A fitted model's guesses for known or invented materials (not simulated directly).

## SrBi2O4 (P-1)
ML-r2SCAN meta-GGA results
average linear thermal expansion coefficient at room temperature: 13.5 ×10⁻⁶ K⁻¹

## nickel metavanadate (P2_1/c, No. 14)
ML-r²SCAN, quasi-harmonic to first order results
average linear CTE at room temperature (r2SCAN): 9.6 ×10⁻⁶ K⁻¹

## Rb3AlSb2 (Amm2, No. 38)
ML-r2SCAN meta-GGA results
average linear thermal expansion coefficient at room temperature: 25.9 ×10⁻⁶ K⁻¹

## barium digermanate (C2, No. 5)
ML-r²SCAN, quasi-harmonic to first order results
average linear CTE at room temperature (r2SCAN): 9.8 ×10⁻⁶ K⁻¹

## K2ZnIn2O5 (Fd-3m)
ML-r2SCAN meta-GGA results
average linear thermal expansion coefficient at room temperature: 12.0 ×10⁻⁶ K⁻¹

## Ga2SeS2 (I41md)
ML-r²SCAN, quasi-harmonic to first order results
average linear CTE at room temperature (r2SCAN): 9.5 ×10⁻⁶ K⁻¹

## HfTaN (P4/nmm, No. 129)
ML-r²SCAN, quasi-harmonic to first order results
average linear CTE at room temperature (r2SCAN): 5.8 ×10⁻⁶ K⁻¹

## Ga7BiN8 (Cm, No. 8)
ML-r2SCAN meta-GGA results
average linear thermal expansion coefficient at room temperature: 4.7 ×10⁻⁶ K⁻¹

## SrCa2O3 (P-3m1)
ML-r²SCAN, quasi-harmonic to first order results
average linear CTE at room temperature (r2SCAN): 12.2 ×10⁻⁶ K⁻¹

## monocalcium aluminate (Fd-3m, No. 227)
ML-r²SCAN, quasi-harmonic to first order results
average linear CTE at room temperature (r2SCAN): 7.4 ×10⁻⁶ K⁻¹

## Mg8Rh4P (Fd-3m)
ML-r2SCAN meta-GGA results
average linear thermal expansion coefficient at room temperature: 11.9 ×10⁻⁶ K⁻¹

## CaSc2Mn5Ga3Ir (I4/mmm)
ML-r²SCAN, quasi-harmonic to first order results
average linear CTE at room temperature (r2SCAN): 13.2 ×10⁻⁶ K⁻¹

## Hf12PtN11 (Pbam, No. 55)
ML-r²SCAN, quasi-harmonic to first order results
average linear CTE at room temperature (r2SCAN): 6.9 ×10⁻⁶ K⁻¹

## V4W3 (Cm, No. 8)
ML-r²SCAN+rVV10, quasi-harmonic to first order results
average linear CTE at room temperature (r2SCAN): 5.8 ×10⁻⁶ K⁻¹

## YGeTaO6 (P312, No. 149)
ML-r²SCAN, quasi-harmonic to first order results
average linear CTE at room temperature (r2SCAN): 5.0 ×10⁻⁶ K⁻¹

## Ti2Cu2Si3 (Cmcm, No. 63)
ML-r²SCAN, quasi-harmonic to first order results
average linear CTE at room temperature (r2SCAN): 11.4 ×10⁻⁶ K⁻¹

## La8Y4Zn2CoNi9 (P2/m, No. 10)
ML-r²SCAN, quasi-harmonic to first order results
average linear CTE at room temperature (r2SCAN): 11.4 ×10⁻⁶ K⁻¹

## CoPd4Au (Pmmm, No. 47)
ML-r²SCAN, quasi-harmonic to first order results
average linear CTE at room temperature (r2SCAN): 13.2 ×10⁻⁶ K⁻¹

## Hf4AlV4Zn7 (P-3m1, No. 164)
ML-r2SCAN meta-GGA results
average linear thermal expansion coefficient at room temperature: 10.9 ×10⁻⁶ K⁻¹

## Y2Ni2Ge (Immm, No. 71)
ML-r²SCAN, quasi-harmonic to first order results
average linear CTE at room temperature (r2SCAN): 12.6 ×10⁻⁶ K⁻¹

## Bi14PdRh6 (Pnnn)
ML-r²SCAN, quasi-harmonic to first order results
average linear CTE at room temperature (r2SCAN): 11.0 ×10⁻⁶ K⁻¹

## CaZnO2 (Pnma, No. 62)
ML-r2SCAN meta-GGA results
average linear thermal expansion coefficient at room temperature: 12.7 ×10⁻⁶ K⁻¹

## TiOs2Si2 (I4/mmm, No. 139)
ML-r²SCAN, quasi-harmonic to first order results
average linear CTE at room temperature (r2SCAN): 6.6 ×10⁻⁶ K⁻¹

## V2SiC (P6_3/mmc, No. 194)
ML-r²SCAN, quasi-harmonic to first order results
average linear CTE at room temperature (r2SCAN): 7.0 ×10⁻⁶ K⁻¹

## In20Co21Ni4Ru3 (Cmmm, No. 65)
ML-r²SCAN, quasi-harmonic to first order results
average linear CTE at room temperature (r2SCAN): 13.9 ×10⁻⁶ K⁻¹

## Sc2ZrBa3 (P-3m1)
ML-r²SCAN, quasi-harmonic to first order results
average linear CTE at room temperature (r2SCAN): 16.1 ×10⁻⁶ K⁻¹

## Mg2HfO4 (Pma2, No. 28)
ML-r²SCAN, quasi-harmonic to first order results
average linear CTE at room temperature (r2SCAN): 9.3 ×10⁻⁶ K⁻¹

## double perovskite YNMO
ML-r²SCAN+U results
average linear thermal expansion coefficient at room temperature: 7.9 ×10⁻⁶ K⁻¹

## CuAu2PS4 (P1, No. 1)
ML-r²SCAN, quasi-harmonic to first order results
average linear CTE at room temperature (r2SCAN): 14.5 ×10⁻⁶ K⁻¹

## Zr2ZnC (P63/mmc)
ML-r2SCAN meta-GGA results
average linear thermal expansion coefficient at room temperature: 8.6 ×10⁻⁶ K⁻¹

## Sc3Te4 (I-43d, No. 220)
ML-r²SCAN+rVV10 results
average linear thermal expansion coefficient at room temperature: 17.9 ×10⁻⁶ K⁻¹

## Ta4CdPb3S7O7 (P3)
ML-r²SCAN, quasi-harmonic to first order results
average linear CTE at room temperature (r2SCAN): 9.3 ×10⁻⁶ K⁻¹